Crystal & Space group & Functional & Permittivity at 633 nm (ε2) \\
\hline
BaZn$_4$As$_3$ & P4/mmm, No. 123 & ML-DFT (r2SCAN) & 6 \\